crystal & space group & functional & predicted band gap E$_g$ [eV] \\
\hline
Sc2ZrInN & P-4m2 & ML-r2SCAN & 0.00 \\